Estimated by a model fitted to DFT

The Mg_Si-C_i pair in β-Si3N4 was studied in surrogate HSE06 (remark: shallow levels aren't counted), where its charge transition level (+2/+1) below the conduction band minimum equals 5.58 eV.
S_int^0 in ZrO2 (monoclinic) was studied in ML-estimated r2SCAN, where its energy barrier for diffusion (excluding formation) equals 1.78 eV.
Interstitial Li next to interstitial N in monoclinic HfO2 was studied in ML-predicted HSE06 (remark: shallow levels aren't counted), where its thermodynamic charge transition level (+2/0) from the valence band equals 2.24 eV.
The P_Si substitutional defect and Lu at a site normally held by Si side by side in alpha-quartz SiO2 (P3221) was studied in estimated HSE06 (remark: shallow levels aren't counted), where its 0/-2 ionization level above the VBM equals 6.63 eV.